Machine-learning estimates, not calculations

surrogate HSE06 run on polar orthorhombic HfO2, Ag_Hf-Cr_i complex finished: binding energy when E_F lies at the conduction band's bottom = -0.42 eV
ML-estimated HSE06 run on quartz (SiO2) (space group P3221), C replacing an O atom paired with Cd in place of one Si atom finished: pair binding energy (C_O(0) + Cd_Si(-2) → C_O–Cd_Si(-2)) = 0.08 eV